Approximate values from a learned model for possibly hypothetical materials (not first-principles results):

With ML-r2SCAN meta-GGA, we obtain for Hf2TiN2 in R-3m a reflectance at a wavelength of 633 nm of 56.3 %. With ML-r2SCAN meta-GGA, we obtain for Sr2RhZn3Si4 in No. 115 a reflectance at a wavelength of 633 nm of 51.1 %. Calculations on PdPtInTe in Cmcm with ML-r2SCAN meta-GGA yield a reflectance at a wavelength of 633 nm of 54.8 %. With ML-r2SCAN meta-GGA, we obtain for Mg3Ni2In7 in Cmmm a reflectance at a wavelength of 633 nm of 72.3 %. With ML-r2SCAN meta-GGA, we obtain for La4Mg6In5Ag6Pd9 in R-3m a reflectance at a wavelength of 633 nm of 66.1 %. Calculations on ScIrFe3 in No. 221 with ML-r2SCAN meta-GGA yield a reflectance at a wavelength of 633 nm of 57.0 %. With ML-r2SCAN+rVV10, we obtain for PdScTe2 in No. 160 a reflectance at a wavelength of 633 nm of 30.3 %. With ML-r2SCAN meta-GGA, we obtain for Pu2HfSi3 in P63/mmc a reflectance at a wavelength of 633 nm of 51.6 %.